Machine-learning estimates for possibly hypothetical materials (not simulated directly)

* Sr0.5Pb0.5Zr0.75Hf0.25O3/SrZrO3 heterojunction, (001) orientation, at the in-plane lattice constant of PbSnO3: an ML model of a dielectric-dependent hybrid with spin–orbit coupling (remark: this method failed a lab check) VBM of Sr0.5Pb0.5Zr0.75Hf0.25O3 relative to SrZrO3 1.28 eV
* orthorhombic MgBeSe2 (space group Pna2_1), Al on the Mg site (Al_Mg): ML-HSE (remark: further charges may be stable) E(0/+1) - E_VBM 3.48 eV
* rhombohedral Ca2Pd3Ag(10-11) surface (space group R-3m): ML-r²SCAN specific surface energy 1.09 J m-2
* amorphous SiO2/HfO2 interface modified by an oxide layer of 75 at.% Zr and 25 at.% Sc on a cation basis: ML-r²SCAN (remark: a learned potential made the glass; this method failed a lab check; the HfO2 is largely crystalline) Vt shift -0.087 V
* monoclinic BaFeF5 (space group P2_1/c), calculated at 300 K: ML-r2SCAN+U κL (isotopically pure) 1.14 W m⁻¹ K⁻¹
* PdGa on top of CdSe (0001): ML-r2SCAN with HSE06 band edges (remark: this method failed a lab check) n-type barrier height 0.04 eV
* rhombohedral Rb2Ba2Sr4Se2O13(10-11) surface (space group R-3m): an ML model of the study of adsorption in HSE06 (starting from r2SCAN's structures) H adsorption energy (HSE06) -0.88 eV
* Pb (111)/SrHfO3 (001) stack: ML-r2SCAN+rVV10 with HSE06 band edges n-type barrier height 2.07 eV
* rhombohedral HgB4As4S (space group R3m), Rh on the Hg site (Rh_Hg), at the chemical potential limit most favorable to the defect: ML-r2SCAN+rVV10 with HSE06 band edges (remark: further charges may be stable) formation energy for EF in the middle of the band gap 1.68 eV
* Pd (110)/ML WSSe (S side down) contact: ML-r2SCAN+rVV10 work of adhesion W_adh for rigid separation 1.51 J m-2
* tetragonal HfO2 (101) deposited on Ar (111): ML-r2SCAN+rVV10 with HSE06 band edges VBM of HfO2 relative to Ar 3.08 eV
* triclinic BaMg15Be8Te8Se16(-111) surface (space group P1): ML-r²SCAN specific surface energy 0.43 J m-2
* BaSiF6 (11-20)/BiPO4 (0001) stack: ML-r2SCAN+rVV10 (remark: this method failed a lab check) work of interfacial separation 0.56 J m-2
* MgGaSbS (space group R3m), (11-20) surface: ML-r2SCAN+rVV10 ionization energy 4.94 eV
* rutile RuO2(110) surface: ML-r2SCAN+U+rVV10 WF 5.75 eV
* orthorhombic Mg3Y7O13Br (space group Pmm2): ML-r²SCAN conduction-band effective mass 0.67 m₀
* AlSb/In0.1875Al0.375Ga0.4375Sb on AlAs0.6Sb0.4(001): ML-HSE06 with spin–orbit coupling (remark: this method failed a lab check) VBM of AlSb relative to In0.1875Al0.375Ga0.4375Sb -0.37 eV
* tetragonal La5Mg4Ir4 (space group I4/m): ML-r²SCAN plasma energy 2.63 eV
* double perovskite Ca2NiWO6, neutral O vacancy (V_O), at the O-rich extreme: ML-r²SCAN formation enthalpy 5.75 eV
* tetragonal AgBS2(102) surface (space group I-42d), from the bulk band edges: ML-HSE ionization energy 6.24 eV
* Pb11Pt4 (space group P42/mnm), (301) surface: ML-r²SCAN WF 3.94 eV
* monoclinic Al10Ga5Bi8As8W (space group C2): ML-r2SCAN+rVV10 formation energy per atom -0.16 eV per atom
* BaMgSnF7 (space group P21/c), (12-1) surface, from the bulk band edges: ML-HSE ionization energy 7.19 eV
* monoclinic CeY2Sb3S9 (space group P2_1/m): ML-r2SCANh high-frequency dielectric constant 7.48
* amorphous Ga8S44Ge48: ML-r2SCAN with HSE06's shift (remark: a learned potential made the glass; this method failed a lab check) predicted Tauc band gap 0.85 eV
* GeF2 (011)/Ba2PdF6 (100) stack: ML-r2SCAN+rVV10 (remark: this method failed a lab check) work of interfacial separation 0.69 J m-2
* Mo2NaO6 (space group P42/mnm), neutral O vacancy, O-rich: ML-r2SCAN+U formation enthalpy 3.29 eV
* orthorhombic Hf2Co2Si (space group Cmmm): ML-r²SCAN formation energy per atom -0.43 eV per atom
* Mg8B5N10I (space group Imma), Be on B's site, in the growth that favours it most: ML-r2SCAN with HSE06 band edges (remark: further charges may be stable) formation energy for EF in the middle of the band gap 2.21 eV
* tetragonal Bi3O2SeSBr (space group P4/nmm): ML-r2SCAN+rVV10 modulus of elasticity in shear 28.8 GPa
* triclinic Ba4U2Ga6P6O29 (space group P-1): ML-r2SCAN+U conduction-band effective mass 0.65 m₀
* Ir (001)/zinc blende-structured SiC (110) stack: ML-r2SCAN+rVV10 with HSE06 band edges n-type barrier height 0.91 eV